Formula & Method & Remark & Density [g cm⁻³] \\
\hline
amorphous Si71Zr29 oxide & ML-r2SCAN+rVV10 & a learned potential made the glass & 3.01 \\
amorphous Zn72Sn19Bi9 oxide & ML-r2SCAN+rVV10 & a learned potential made the glass & 6.28 \\
a-Zn-Ta-Au (35 at.% Ta and 9 at.% Au, balance Zn) & ML-r²SCAN & a learned potential made the glass & 12.25 \\
a-Fe-B-Si (18 at.% B and 7 at.% Si, balance Fe) & ML-r²SCAN & a learned potential made the glass & 7.13 \\
non-crystalline Ge-As-Ag (28 at.% As and 21 at.% Ag, balance Ge) & ML-r2SCAN+rVV10 & a learned potential made the glass & 6.19 \\
non-crystalline Se-Sb-Ge-Sn (18 at.% Sb, 10 at.% Ge and 6 at.% Sn, balance Se) & ML-r2SCAN+rVV10 & a learned potential made the glass & 4.82 \\
non-crystalline Sb-S-Ge (25 at.% S and 15 at.% Ge, balance Sb) & ML-r2SCAN+rVV10 & a learned potential made the glass & 5.22 \\
non-crystalline Si-P-Te-Ga (25 at.% P, 24 at.% Te and 18 at.% Ga, balance Si) & ML-r2SCAN+rVV10 & a learned potential made the glass & 4.00 \\
non-crystalline IGTO (In:Ga:Sn = 63:25:12) & ML-r2SCAN+rVV10 & a learned potential made the glass & 6.51 \\
non-crystalline Hf31.6Al2.7O62.4N3.3 & ML-r2SCAN+rVV10 & a learned potential made the glass & 9.25 \\
non-crystalline tellurium zirconium boron oxide (Te0.6Zr0.22B0.18O1.91) & ML-r2SCAN+rVV10 & a learned potential made the glass & 5.01 \\
amorphous Al55Hf40Si5 oxide & ML-r2SCAN+rVV10 & a learned potential made the glass & 6.12 \\
non-crystalline (Zr0.75Ti0.25)O2 & ML-r2SCAN+rVV10 & a learned potential made the glass & 5.17 \\
amorphous In56Ga22Sn22 oxide & ML-r2SCAN+rVV10 & a learned potential made the glass & 6.53 \\
amorphous Ge53Te35S12 & ML-r2SCAN+rVV10 & a learned potential made the glass & 5.15 \\
non-crystalline Hf-Se-Ge (39 at.% Se and 5 at.% Ge, balance Hf) & ML-r2SCAN+rVV10 & a learned potential made the glass & 10.76 \\